Estimated by a model fitted to DFT

calcium (111) in contact with Mg-ended potassium magnesium fluoride (001) (cubic perovskite structure)
functional: ML-r²SCAN+rVV10
remark: this method failed a lab check: a work of adhesion's change between two substrates
interface separation energy: 0.41 J/m^2

rhombohedral indium monoselenide (0001) covered by cubic YbHg (111)
functional: ML-r²SCAN+rVV10
remark: this method failed a lab check: work of separation
work of separation per unit area: 0.99 J/m^2

Cmcm ScSi(010) on Ibam Ti6Ge5(011)
functional: ML-r²SCAN+rVV10
work of separation per unit area: 2.18 J/m^2

tetragonal tellurium dioxide (100) covered by tetragonal NbPd3 (112)
functional: ML-r²SCAN+rVV10
remark: this method failed a lab check: work of separation
work of separation per unit area: 2 J/m^2

cubic LaRh2 (100) covered by cubic LuMg (100)
functional: ML-r²SCAN+rVV10
work of separation per unit area: 3.8 J/m^2

Fm-3m Li2O(111) on P-3m1 MgCl2(0001)
functional: ML-r²SCAN+rVV10
work of separation per unit area: 0.23 J/m^2

cubic nickel monoaluminide (110) covered by cubic VIr3 (100)
functional: ML-r²SCAN+rVV10
work of separation per unit area: 4.67 J/m^2

tetragonal Mo3B2 (100) covered by cubic terbium arsenide (100)
functional: ML-r²SCAN+rVV10
work of separation per unit area: 2.52 J/m^2

hexagonal titanium (0001) covered by hexagonal Y5Ge3 (0001)
functional: ML-r²SCAN+rVV10
work of separation per unit area: 2.87 J/m^2

hexagonal indium nitride (10-10) covered by tetragonal tetrapalladium sulfide (110)
functional: ML-r²SCAN+rVV10
remark: this method failed a lab check: work of separation
work of separation per unit area: 2.61 J/m^2

monoclinic Pt3Si (11-1) covered by orthorhombic yttrium monosilicide (111)
functional: ML-r²SCAN+rVV10
work of separation per unit area: 3.25 J/m^2

trigonal erbium oxyselenide (0001) covered by monoclinic Hf2Te (100)
functional: ML-r²SCAN+rVV10
remark: this method failed a lab check: work of separation
work of separation per unit area: 1.5 J/m^2

tungsten (110) [Pm-3n] covered by hexagonal pentatitanium trisilicide (10-10)
functional: ML-r²SCAN+rVV10
work of separation per unit area: 5.29 J/m^2

rhombohedral nickel subsulfide (10-11) covered by cubic lanthanum (100)
functional: ML-r²SCAN+rVV10
work of separation per unit area: 2.9 J/m^2

trigonal CaCd2P2 (10-11) covered by orthorhombic silver thioarsenate (010)
functional: ML-r²SCAN+rVV10
work of separation per unit area: 0.58 J/m^2

Fd-3m LiGa(111) on R-3m PdCoO2(0001)
functional: ML-r²SCAN+rVV10
work of separation per unit area: 3.18 J/m^2

orthorhombic hafnium monosilicide (110) covered by orthorhombic hafnium digermanide (001)
functional: ML-r²SCAN+rVV10
work of separation per unit area: 2.28 J/m^2

Fm-3m TiN(100) on Fm-3m Pb(110)
functional: ML-r²SCAN+rVV10
work of separation per unit area: 0.79 J/m^2

cubic ZrCoBi (100) covered by tetragonal iridium oxide (110)
functional: ML-r²SCAN+rVV10
remark: this method failed a lab check: work of separation
work of separation per unit area: 3.38 J/m^2

R3c ZnSnO3(11-20) on Pnma LaCrO3(100)
functional: ML-r²SCAN+rVV10
work of separation per unit area: 3.2 J/m^2

P63/mmc LiO(0001) on P-3m1 BaMg2P2(10-11)
functional: ML-r²SCAN+rVV10
work of separation per unit area: 0.98 J/m^2

cubic palladium (111) covered by rhombohedral titanium(III) oxide (0001)
functional: ML-r²SCAN+rVV10
work of separation per unit area: 3.3 J/m^2

nickel (111) in contact with zirconium disilicide (001) (C49 structure)
functional: ML-r²SCAN+rVV10
remark: this method has passed no lab check, and failed one on pairs that react
interface separation energy: 3.97 J/m^2

F-43m BeS(100) on P42/mnm MnF2(100)
functional: ML-r²SCAN+rVV10
work of separation per unit area: 1.25 J/m^2

cubic platinum (100) covered by hexagonal hafnium diboride (11-20)
functional: ML-r²SCAN+rVV10
work of separation per unit area: 5.65 J/m^2

tetragonal InGaAs2 (112) [zincblende (110)] covered by cubic platinum (110)
functional: ML-r²SCAN+rVV10
remark: this method failed a lab check: work of separation
work of separation per unit area: 3.03 J/m^2

tetragonal dihafnium silicide (211) covered by hexagonal Ti2GaN (0001)
functional: ML-r²SCAN+rVV10
work of separation per unit area: 4.31 J/m^2

cubic lithium oxide (111) covered by cubic barium fluoride (111)
functional: ML-r²SCAN+rVV10
work of separation per unit area: 0.33 J/m^2

tin (100) in contact with SrVO3 (110) (cubic perovskite structure)
functional: ML-r²SCAN+rVV10
remark: this method has passed no lab check, and failed one on pairs that react
interface separation energy: 0.62 J/m^2

cubic iron monosilicide (110) covered by tetragonal tungsten disilicide (101)
functional: ML-r²SCAN+rVV10
remark: this method failed a lab check: work of separation
work of separation per unit area: 3.92 J/m^2

molybdenum (110) in contact with dititanium nitride (101) (anti-rutile structure)
functional: ML-r²SCAN+rVV10
remark: this method has passed no lab check, and failed one on pairs that react
interface separation energy: 3.79 J/m^2

Pm-3m TmAu(110) on Pm-3m Sc3InN(110)
functional: ML-r²SCAN+rVV10
work of separation per unit area: 2.16 J/m^2